{"formula": "Cs2H2P2O7", "sg": "C2/c, No. 15", "xc": "ML-DFT-r2SCAN", "total (electronic + ionic) dielectric constant": 6.03}
{"formula": "Cs2Ac3SnSbTe10", "sg": "Cmc2_1, No. 36", "xc": "ML-r2SCAN+rVV10", "total (electronic + ionic) dielectric constant": 14.0}
{"formula": "CsNa2CuS2", "sg": "I4/mmm, No. 139", "xc": "ML-r2SCAN and r2SCAN+rVV10", "total (electronic + ionic) dielectric constant": 6.8}
{"formula": "CaYMnSnN6", "sg": "P1, No. 1", "xc": "ML-r2SCAN+U and HSE06", "total (electronic + ionic) dielectric constant": 18.3}
{"formula": "ordered Hf0.5Zr0.5O2", "sg": "R-3, No. 148", "xc": "ML-r2SCANh", "total (electronic + ionic) dielectric constant": 20.2}
{"formula": "BaBiMgF7", "sg": "P21/c", "xc": "ML-r2SCAN and HSE06", "total (electronic + ionic) dielectric constant": 13.2}
{"formula": "ScV3O9", "sg": "C2/c, No. 15", "xc": "ML-DFT-r2SCAN", "total (electronic + ionic) dielectric constant": 10.7}
{"formula": "Li2LaSbS4", "sg": "I-42m, No. 121", "xc": "ML-DFT-r2SCAN", "total (electronic + ionic) dielectric constant": 38.4}
{"formula": "K2SO3 (potassium sulfite)", "sg": "P-3m1, No. 164", "xc": "ML-DFT-r2SCAN", "total (electronic + ionic) dielectric constant": 6.7}
{"formula": "chalcopyrite silver gallium telluride", "xc": "ML-HSEsol", "total (electronic + ionic) dielectric constant": 11.1}
{"formula": "Ca2Cd2TeSe3", "sg": "C2", "xc": "ML-r2SCAN and r2SCAN+rVV10", "total (electronic + ionic) dielectric constant": 7.8}
{"formula": "V7Co8SiTe8O48", "sg": "P-1, No. 2", "xc": "ML-r2SCAN+U and HSE06", "total (electronic + ionic) dielectric constant": 14.2}
{"formula": "CaMgZn4Sb4", "sg": "P-3m1, No. 164", "xc": "ML-DFT-r2SCAN", "total (electronic + ionic) dielectric constant": 29.5}
{"formula": "RaHgSm4O8", "sg": "Pmc21", "xc": "ML-PBE0", "total (electronic + ionic) dielectric constant": 20.3}
{"formula": "CaYNbO5", "sg": "C2/c, No. 15", "xc": "ML-DFT-HSE06", "total (electronic + ionic) dielectric constant": 30.5}
{"formula": "Ba3BPSe7", "sg": "Pnma, No. 62", "xc": "ML-r2SCAN and r2SCAN+rVV10", "total (electronic + ionic) dielectric constant": 11.3}